Output of a DFT surrogate for possibly hypothetical materials (not first-principles results).

orthorhombic N13H14O3Fe in Cmc2_1, orthorhombic
functional: ML-r²SCAN+rVV10
enthalpy of formation: -0.25 eV per atom

solid solution of zinc in rhodium at a temperature of 550 K
functional: ML-r2SCAN
grain boundary segregation free energy: -0.24 eV

orthorhombic DyMn2Ge2 in Pmmn, orthorhombic
functional: ML-r2SCAN
Drude plasma frequency: 1.75 eV

triclinic Na16Li3BiC18O39 in P1, triclinic
functional: ML-r²SCAN+rVV10
effective mass of holes: 15.2 m_e

Lu3Pd2Al9 in P-6, (41-50) surface
functional: ML-PBEsol
E_vac − E_F: 4.08 eV

BaP2F8 in I422
functional: ML-r2SCAN
remark: without LO-TO splitting
highest-frequency Γ mode without LO–TO splitting: 822 cm^-1

Pd2B(110) on top of Ni3Sn4(20-1)
functional: ML-r²SCAN+rVV10
remark: this method failed a lab check
ideal work of separation: 2.48 J/m2

La2SnH2 in P-3m1
functional: ML-HSE06
predicted E_g: 0.00 eV

Ni3Sc on amorphous HfO2 with 2 O/nm² between them
functional: ML-r2SCAN
remark: a learned potential made the glass
unrelaxed work of adhesion: 3.65 J/m2

Pt3Nb on top of Al2O3
functional: ML-r2SCAN
remark: a learned potential made the glass
unrelaxed work of adhesion: 1.69 J/m2

rhombohedral Cs2U3CeO12 in R-3m, rhombohedral
functional: ML-r2SCAN
electron effective mass: 24.8 m_e

triclinic V8Al6RhHfF32 in P-1, triclinic
functional: ML-r2SCAN
predicted E_g: 0.61 eV

tetragonal Ti2RuO in P4/mmm, tetragonal
functional: ML-r2SCAN
shear modulus of elasticity: 107 GPa

1L MoSe2 contacted by Zn(10-10)
functional: ML-r²SCAN+rVV10 with HSE06 band edges
remark: this method failed a lab check
barrier height Φ_Bn: 0.71 eV

tetragonal SrMn2GaGe in I4mm, tetragonal, neutral Mn-site vacancy (VMn), Mn-rich
functional: ML-r2SCAN
formation energy: 1.22 eV

tetragonal MgGeN2 (magnesium germanium nitride) in I-42d, tetragonal, O incorporated on the N sublattice (ON)
functional: ML-r²SCAN with HSE06 band edges
remark: further charges may be stable
transition level ε(+/0) measured from the VBM: 3.26 eV

La4Ir9Si2 in P-3m1
functional: ML-r²SCAN+rVV10
incompressibility: 193 GPa

cubic Ca2Au4Al3Sn in F-43m, cubic
functional: ML-r2SCAN
Drude plasma frequency: 4.85 eV

SrMoO4 in Cccm
functional: ML-HSE06
predicted E_g: 5.51 eV

AlSb/CdSe grown on CdSe0.8125Te0.1875(110)
functional: ML-HSE06+SOC
remark: this method failed a lab check
conduction band lineup (CdSe measured from AlSb): -1.34 eV

orthorhombic Ag2GeTe2Se in Cmc2_1, orthorhombic
functional: ML-r²SCAN+rVV10, without spin-orbit coupling, over all directions
electron effective mass: 0.092 m_e

trigonal Nd5Ge3C in P-31m, trigonal, neutral C-site vacancy (VC), C-rich
functional: ML-r2SCAN
formation energy: -0.01 eV

InGaSb (In fraction 0.5)/Zn0.1875Cd0.8125Se0.125Te0.875 grown on GaSb(001)
functional: ML-HSE06+SOC
remark: this method failed a lab check
conduction band lineup (Zn0.1875Cd0.8125Se0.125Te0.875 measured from In0.5Ga0.5Sb): 0.14 eV

orthorhombic Au2SiO3 in P2_12_12_1, orthorhombic
functional: ML-HSE06
enthalpy of formation: -1.28 eV per atom